Surrogate-model predictions for materials that may not exist (not calculations):

At the ML-r2SCAN meta-GGA level, a dilute Sb solute in Ta [Im-3m] shows a solution energy referenced to the solute's elemental chemical potential of -0.5 eV.

At the ML-r2SCAN+rVV10 level, glassy Mg-Si-P-O (cation ratio Mg:Si:P = 53:42:5) (remark: a learned potential made the glass) shows a Young modulus of 97 GPa.